YIn3S4 (R-3m), at 300 K | ML-r²SCAN+rVV10 | monoisotopic lattice thermal conductivity 0.88 W m-1 K-1
cubic Al₁₂V (Im3̄, no. 204) | ML-DFT-r2SCAN | enthalpy of formation -0.06 eV atom⁻¹
cubic Be₂PdRh (Fm3̄m, no. 225) | ML-DFT-r2SCAN | compression modulus 214 GPa
BaAl₂O₄ (0001) [P6₃22] contacted by Al (110) [Fm3̄m] | ML-r²SCAN+rVV10 with HSE06 band edges (remark: this method failed a lab check) | n-type SBH 1.01 eV
monoclinic IrRhSbSeS₂ (P2₁, no. 4), neutral selenium vacancy, Se-rich | ML-r²SCAN+rVV10 | energy of formation 3.33 eV
Pt₃Sn (111)/B-ended HfB₂ (0001) interface | ML-r²SCAN+rVV10 (remark: this method failed a lab check) | W_sep 3.55 J/m2
tetragonal ordered ScSb₀.₅P₀.₅ (P4/nmm, no. 129), (110) face | ML-DFT-r2SCAN | surface energy γ 0.63 J/m2
Fm-3m Al(110) on R-3c RhF3(0001) | ML-r²SCAN+rVV10 with HSE06 band edges (remark: this method failed a lab check) | n-type SBH 0.88 eV
amorphous Nb61Ti26Sc8Hf5 oxide | ML-DFT-r2SCAN (remark: a learned potential made the glass) | static relative permittivity ε_r 24.7
orthorhombic Au₃PdBa₃ (Imm2, no. 44), neutral gold vacancy, Au-rich | ML-DFT-r2SCAN | energy of formation 1.16 eV
largely disordered CrHf electrode on a-ZrO₂, interfacial oxygen 2 nm⁻² | ML-DFT-r2SCAN (remark: a learned potential made the glass) | unrelaxed work of separation 4.48 J/m2
monoclinic SbB₃O₆ (C2, no. 5) | ML-r²SCANh | low-frequency dielectric constant 8.7